The numbers that follow are not calculations or measurements: all are machine-learned estimates of what the specified method would give. Some random noise has been added.

The ML-predicted DFT (r2SCAN) data give the energy of segregation (dopant at the optimal interface site minus dopant in the semiconductor) for the PdGe/Si (001) heterointerface hosting a single Ag interstitial (remark: an idealized interface) as -2.2 eV.
With exchange and correlation described by ML-predicted DFT (r2SCAN), the best-site segregation energy for interstitial Cl at the interface of YS on Si (111) (remark: an idealized interface) is about -3.98 eV.
The short answer is that the ML-predicted DFT (r2SCAN) solute segregation energy (energy with the dopant at its preferred interface site less that with it in the semiconductor) for a single Be atom replacing Si at the interface of SiGe (001) with an overlayer of NbSi2 (remark: an idealized interface) is -0.8 eV.
Modelling the VN/Si (110) heterointerface hosting Bi at a site normally held by Si (remark: an idealized interface) with ML-predicted DFT (r2SCAN), one finds that the dopant segregation energy is about -0.7 eV.
ML-predicted DFT (r2SCAN) predicts the minimum segregation energy (interface minus semiconductor interior, at the most favourable site) for the N_Si substitutional defect at the SiGe (110) face beneath a layer of LaSi2 (remark: an idealized interface) to be -3.8 eV.
If you need the interfacial dopant segregation energy for Mg on Ge (001) with an extra Mn atom between lattice sites at the interface (remark: an idealized interface), ML-predicted DFT (r2SCAN) gives -1.47 eV.
For a system consisting of Au at an interstitial site in the interfacial region of TiCu2Al/Si (110) (remark: an idealized interface), the ML-predicted DFT (r2SCAN) best-site segregation energy is -3.47 eV.
For the F interstitial at the plane of contact between YB2 (relaxed from COD 1510853) and Si (001) (remark: an idealized interface), the ML-predicted DFT (r2SCAN) dopant segregation energy (best interface site relative to the semiconductor interior, negative if the interface is preferred) is -2.51 eV.
According to ML-predicted DFT (r2SCAN), the segregation energy (dopant energy at the best interface site minus that inside the semiconductor) for substitutional Be on the Si site at the B0.9Hf0.1O1.55/Si (001) interface (remark: an idealized interface; a learned potential made the glass) equals -0.85 eV.
As for substitutional In at the HfN (rock salt)/Ge (110) interface (remark: an idealized interface), the dopant segregation energy with ML-predicted DFT (r2SCAN) comes out at about -0.4 eV.
Within ML-predicted DFT (r2SCAN), the minimum segregation energy (interface minus semiconductor interior, at the most favourable site) for a single Sb atom replacing Si at the interface of Ho2Si2O7 on Si (001) (remark: an idealized interface; a learned potential made the glass) comes to -0.9 eV.
For the LaCu2/Si (111) interface with the Zn_i defect (remark: an idealized interface), we find the ML-predicted DFT (r2SCAN) interfacial dopant segregation energy to be -2.0 eV.
The ML-predicted DFT (r2SCAN) result for the segregation energy (minimum dopant energy over interface sites minus its energy within the semiconductor) of the Ta_i defect located at the Si (110)/NiGe (MnP type) boundary (remark: an idealized interface) is about -2.1 eV.
For the solute segregation energy (energy with the dopant at its preferred interface site less that with it in the semiconductor) for an extra Ru atom between lattice sites where NiSi (MnP type) meets SiGe (001) (remark: an idealized interface), the ML-predicted DFT (r2SCAN) value is -2.24 eV.
The ML-predicted DFT (r2SCAN) data give the interface segregation energy (referenced to the dopant inside the semiconductor, negative if the best interface site attracts it) for substitutional Sn on the Si site at the buried interface of Ti0.8Si0.2O2-covered SiGe (001) (remark: an idealized interface; a learned potential made the glass) as 0.2 eV.
For a single Ge atom replacing Si at the boundary between Si (110) and a film of BaGe6 (remark: an idealized interface), ML-predicted DFT (r2SCAN) gives the segregation energy per dopant atom as -0.3 eV.
